Predictions of a model fitted to DFT for materials that may not exist.

| Compound | Symmetry | Functional | Static dielectric constant |
|---|---|---|---|
| ZnGaAlTe4 | I-4 | ML-DFT (r2SCAN) | 10.7 |
| TiGeWO6 | Cmmm | ML-DFT (r2SCAN) | 34.6 |
| Mn4Al4Ga4Te12Se3S | C2/m | ML-r²SCAN and r²SCAN+rVV10 | 10.0 |
| Sr6TiO8 | Fm-3m | ML-r²SCANh | 19.7 |
| CoFeS2 | Aem2 | ML-r²SCAN and r²SCAN+rVV10 | 12.4 |
| KY2AgO4 | P-3m1 | ML-DFT (r2SCAN) | 11.1 |
| AlInSnF10 | P2_1 | ML-DFT (r2SCAN) | 5.86 |
| Zr7O11N2 | P1 | ML-DFT (r2SCAN) | 24.9 |
| GdFeO3 | P6_3/mmc | ML-DFT (r2SCAN) | 24.3 |
| CaInAlTe4 | P4/nbm | ML-r²SCAN and r²SCAN+rVV10 | 13.4 |
| BaV2O6 | P-31m | ML-r²SCANh | 39.2 |
| MgHgCd2S4 | I-42m | ML-r²SCAN and r²SCAN+rVV10 | 9.9 |
| Ac2H4Se | R-3m | ML-r²SCAN and r²SCAN+rVV10 | 13.4 |
| CsNa2F8 | P21/m | ML-r²SCAN+rVV10 and HSE06 | 6.6 |
| Li5AgSb2 | P-4m2 | ML-DFT (r2SCAN) | 18.3 |
| SrCaFeN2 | C2/m | ML-r²SCAN and HSE06 | 12.6 |
| Ni2Al6O11 | P-1 | ML-r²SCAN+U and HSE06 | 9.4 |
| ScInSb2 | P-4m2 | ML-r²SCAN and r²SCAN+rVV10 | 14.3 |
| BiPO4 | Cmcm | ML-PBEsol+U | 32.7 |
| Ca3Ga2As4 | Pnnm | ML-r²SCAN and r²SCAN+rVV10 | 17.9 |
| CsNa2TcO4 | I-42m | ML-DFT (r2SCAN) | 8.2 |
| Sr7Ca2H15Cl3 | P1 | ML-DFT (r2SCAN) | 10.2 |
| Ba4OF6 | P-42m | ML-DFT (r2SCAN) | 8.1 |
| CaGe2O4 | Imma | ML-DFT (r2SCAN) | 16.0 |